Output of a DFT surrogate for materials that may not exist (not simulated directly).

When a monoclinic AcCuIO6(100) slab (C2, no. 5) is calculated with ML-r²SCAN, the ionisation energy is 5.58 eV.

We ran ML-r²SCAN+rVV10 on an orthorhombic LiSrLaS3(103) slab (Pnma, no. 62) and found that its ionisation energy is 5.12 eV.

We ran ML-r²SCAN on a rhombohedral TlBa2NbO6(01-12) slab (R-3m, no. 166) and found that its ionisation energy is 4.60 eV.

We ran ML-r²SCAN on a hexagonal Li2HfSi3O9(10-10) slab (P6_3/m, no. 176) and found that its ionisation energy is 7.17 eV.

When the (010) facet of monoclinic tantalum trisulphide (TaS3) (Cm, no. 8) is calculated with ML-r²SCAN+rVV10, the ionisation energy is 5.23 eV.

We ran ML-r²SCAN on a triclinic MoNSeO7(1-11) slab (P1, no. 1) and found that its ionisation energy is 8.06 eV.

When a trigonal TlFePuO6(0001) slab (P-31c, no. 163) is calculated with ML-r²SCAN, the ionisation energy is 6.44 eV.

When a triclinic C16H10N2OS(001) slab (P-1, no. 2) is calculated with ML-r²SCAN, the ionisation energy is 5.25 eV.

When a scheelite-type lanthanum orthoarsenate(101) slab is calculated with ML-r²SCAN+rVV10, the ionisation energy is 5.95 eV.

We ran ML-r²SCAN on the (100) surface of LaInS3 (Pnma) and found that its ionisation energy is 6.17 eV.

When a monoclinic K2Li2ZrO4(100) slab (P2_1/c, no. 14) is calculated with ML-r²SCAN, the ionisation energy is 3.93 eV.

When the (100) surface of Ag2PbZrSe4 (Ccc2) is calculated with ML-r²SCAN, the ionisation energy is 5.45 eV.

When a triclinic Sr3AlW2AuO12(1-12) slab (P-1, no. 2) is calculated with ML-r²SCAN, the ionisation energy is 6.42 eV.

When a monoclinic Sr2TaN3(113) slab (C2/c, no. 15) is calculated with ML-r²SCAN, the ionisation energy is 3.26 eV.

When a tetragonal NaTiSiO4(110) slab (P4_122, no. 91) is calculated with ML-r²SCAN, the ionisation energy is 3.20 eV.

When a monoclinic Rb2KScF6(011) slab (C2, no. 5) is calculated with ML-r²SCAN, the ionisation energy is 6.84 eV.